Estimates from a network trained on simulations (not simulated directly).

Calculations on Mo and Nb on each other's sites in Nb4MoFe in P4/mmm (charge: 0) with ML-r2SCAN meta-GGA yield a site-exchange energy for two neighboring atoms of -0.09 eV.